Estimated by a model fitted to DFT

## cubic SiC₂N₄(100) deposited on cubic CaSe(100)
estimated r2SCAN+rVV10 results
work of separation: 0.81 J/m²

## cubic Na(110) deposited on cubic NbO(100)
estimated r2SCAN+rVV10 results
work of separation: 1.12 J/m²

## P63/m Ti3Se4(10-10) on Fm-3m Pb(100)
estimated r2SCAN+rVV10 results
work of separation: 0.85 J/m²

## Bi(0001) on TiSi2(001) (C54 structure)
estimated r2SCAN+rVV10 results
remark: this method has passed no lab check, and failed one on pairs that react
work of separation: 1.01 J/m²

## tetragonal MgSiAs₂(101) deposited on trigonal Ba₃MgNb₂O₉(011̄1)
estimated r2SCAN+rVV10 results
work of separation: 1 J/m²

## I4/mcm Co2B(110) on P-6m2 TaN(10-10)
estimated r2SCAN+rVV10 results
work of separation: 3.07 J/m²

## cubic LuPd(111) deposited on cubic LiGa(110)
estimated r2SCAN+rVV10 results
work of separation: 2.04 J/m²

## hexagonal Ti₃Al(101̄0) deposited on rhombohedral RbNdSe₂(101̄4)
estimated r2SCAN+rVV10 results
remark: this method failed a lab check: work of separation
work of separation: 1.55 J/m²

## hexagonal Ru(101̄0) deposited on triclinic HfZrO₄(001) [baddeleyite (001)]
estimated r2SCAN+rVV10 results
remark: this method failed a lab check: work of separation
work of separation: 1.88 J/m²

## rhombohedral Ga₂O₃(0001) deposited on rhombohedral RbIO₃(112̄0)
estimated r2SCAN+rVV10 results
work of separation: 0.81 J/m²

## Fd-3m Mg2GeO4(110) on Pm-3m ScF3(110)
estimated r2SCAN+rVV10 results
work of separation: 2.55 J/m²

## cubic FeRh(110) deposited on tetragonal XeF₂(101)
estimated r2SCAN+rVV10 results
remark: this method failed a lab check: work of separation
work of separation: 3.04 J/m²